La$_3$NpP$_2$N$_8$ (space group P$\bar{3}$m1); ML-r²SCAN shifted to the HSE06 gap; direct absorption onset at α = 10 μm⁻¹ 2.7 eV
yttrium(III) fluoride (space group P6$_3$/m); ML-r²SCAN+rVV10 shifted to the HSE06 gap; direct absorption onset at α = 10 μm⁻¹ 10.3 eV